Estimates, from a fitted model

ML-estimated band-gap energy [electronvolts]
Ni$_{3}$Cr$_{2}$Si$_{3}$S$_{12}$: 0.94
Nd2O10SrTi3: 3.32
Mg$_{2}$Ge$_{0.71}$Si$_{0.29}$: 0.71
Rb$_{2}$SnI$_{5.6}$Br$_{0.4}$ [Fm$\bar{3}$m, no. 225]: 1.28
Cs$_{2}$GeS$_{3}$: 3.29
Y$_{2}$Ni$_{0.85}$Fe$_{0.15}$MnO$_{6}$: 1.58
LiTiTl$_{3}$Se$_{4}$: 1.49
GaSnTeP: 0.66
Mg3GeS5: 3.37
Rb$_{0.05}$K$_{0.95}$SnSb: 0.55
NAsSrO$_{5}$: 3.66
IAlBr$_{2}$: 4.74
Ba7Nd2MnSb8: 0.41
Cs2SBr6: 2.19
NaGa(IO3)4 [P-1]: 4.20
SmIn0.8Lu0.2O3: 4.17